Estimates for ideal, clean interfaces

calcium carbonate (10-14) (R-3c) covered by aluminum (111) (Fm-3m) by ML-r2SCAN+rVV10 (remark: this method failed a lab check: work of separation) => work per unit area to separate the interface into two free surfaces 0.52 J/m²
gallium nitride (10-10) (P6_3mc) covered by iridium (110) (Fm-3m) by ML-r2SCAN+rVV10 (remark: this method failed a lab check: work of separation) => work per unit area to separate the interface into two free surfaces 2.79 J/m²
zinc gallate (110) (Fd-3m) covered by tantalum monoboride (010) (Cmcm) by ML-r2SCAN+rVV10 (remark: this method failed a lab check: work of separation) => work per unit area to separate the interface into two free surfaces 2.89 J/m²
tantalum nitride (100) (Fm-3m) covered by NbRu (110) (P4/mmm) by ML-r2SCAN+rVV10 => work per unit area to separate the interface into two free surfaces 3.54 J/m²
P63/mmc Zr(10-10) on Pnma Ru2Si(010) by ML-r2SCAN+rVV10 => work per unit area to separate the interface into two free surfaces 4.57 J/m²
Ca4As2O (001) (I4/mmm) covered by barium stannate (100) (Pm-3m) by ML-r2SCAN+rVV10 => work per unit area to separate the interface into two free surfaces 1.71 J/m²
Ba4As2O (101) (I4/mmm) covered by ruthenium (10-11) (P6_3/mmc) by ML-r2SCAN+rVV10 (remark: this method failed a lab check: work of separation) => work per unit area to separate the interface into two free surfaces 1.92 J/m²
KSmS2 (10-11) (R-3m) covered by osmium (10-11) (P6_3/mmc) by ML-r2SCAN+rVV10 (remark: this method failed a lab check: work of separation) => work per unit area to separate the interface into two free surfaces 1.46 J/m²